According to ML-HSE06, interstitial H in Mg2InSbN4 in Pmn21 (remark: further charges may be stable) has an E(0/+) - E_VBM of 2.24 eV.
According to ML-DD-RSH-CAM, a F_Se center in Ba2B4Se13 in P2_1/c, #14 (remark: further charges may be stable) has an E(0/+) - E_VBM of 0.93 eV.
According to ML-HSE06, F on O's site in Mg5ZnO6 in C2/m (remark: further charges may be stable) has an E(0/+) - E_VBM of 5.44 eV.
According to ML-r²SCAN with HSE06 band edges, an O_i center in SnO2 in Pbcn, #60 (remark: further charges may be stable) has an E(0/+) - E_VBM of 1.40 eV.
At the ML-HSE06 level, an I_Te center in HgTe in P3_221, #154 (remark: further charges may be stable) shows an E(0/+) - E_VBM of 1.03 eV.
According to ML-DD-RSH-CAM, Te on Ga's site in Ga2TeSe in P-4m2 (remark: further charges may be stable) has an E(0/+) - E_VBM of 0.39 eV.
According to ML-r²SCAN with HSE06 band edges, a N_O center in Ba2SiO4 in Pnma, #62 (remark: further charges may be stable) has an E(0/+) - E_VBM of 1.76 eV.
At the ML-HSE06 level, a Ru_i center in LaSe2 in P2_1/c, #14 (remark: further charges may be stable) shows an E(0/+) - E_VBM of 0.29 eV.
According to ML-DD-RSH-CAM, a V_C center in CH6N2O3 in Pbcn, #60 (remark: further charges may be stable) has an E(0/+) - E_VBM of 2.99 eV.
According to ML-HSE06, a F_O center in La2SeO6 in Pmn2_1, #31 (remark: further charges may be stable) has an E(0/+) - E_VBM of 2.66 eV.
At the ML-r²SCAN with HSE06 band edges level, a V_P center in ordered GaSb0.125P0.875 in F-43m, #216 (remark: further charges may be stable) shows an E(0/+) - E_VBM of 0.78 eV.
At the ML-HSE06 level, a La_Sr center in Sr3BiN in Pm-3m, #221 (remark: further charges may be stable) shows an E(0/+) - E_VBM of 0.92 eV.
According to ML-r²SCAN with HSE06 band edges, a H_i center in Gd3BiO6 in C2/m, #12 (remark: further charges may be stable) has an E(0/+) - E_VBM of 2.33 eV.
According to ML-r²SCAN with HSE06 band edges, Dy on Ge's site in post-titanite CaGe2O5 (remark: further charges may be stable; 4f levels left out) has an E(0/+) - E_VBM of 0.79 eV.
According to ML-r²SCAN+rVV10 with HSE06 band edges, Zr on Al's site in Al2SiTe in I-42d (remark: further charges may be stable) has an E(0/+) - E_VBM of 0.83 eV.
According to ML-r²SCAN with HSE06 band edges, a Ba_V center in BaRuV2O8 in C2/m, #12 (remark: further charges may be stable) has an E(0/+) - E_VBM of 0.77 eV.